Crystal, Functional, Remark, ΔE_form [eV atom⁻¹]
a-P0.96Zr0.04O2.48, ML-r2SCAN+rVV10, a learned potential made the glass, -2.3
a-Te0.66La0.34O1.83, ML-r2SCAN+rVV10, a learned potential made the glass, -2.0
"a-HfLuOxNy (Hf:Lu = 82:18, O:N = 83:17)", ML-r2SCAN+rVV10, a learned potential made the glass, -3.4
amorphous Hf66Sc19Mo8Zr7 oxide, ML-r2SCAN+rVV10, a learned potential made the glass, -3.6
a-Hf0.51Si0.27Al0.22O1.89, ML-r2SCAN+rVV10, a learned potential made the glass, -3.4
amorphous Ni0.48Co0.29B0.23 alloy, ML-r²SCAN, a learned potential made the glass, 0.0
a-Sb0.55Te0.1Se0.32S0.03, ML-r2SCAN+rVV10, a learned potential made the glass, -0.1
a-Zn0.84Ba0.16O, ML-r2SCAN+rVV10, a learned potential made the glass, -1.8